Rough figures, taken from calculations and perturbed at random

1. monoclinic ZrO2, Ge_Zr-Nb_Zr complex: approximate HSE06 distance of the +2/+1 level below the conduction band 4.98 eV
2. Hf0.5Zr0.5O2 in hafnia's polar orthorhombic form, with Hf and Zr in alternate (001) planes, La atom occupying a Hf site: approximate HSE06 (remark: the host may rearrange around La_Hf(+1); the host may rearrange around La_Hf(+2)) energy of the +2/+1 transition below the conduction band bottom 5.12 eV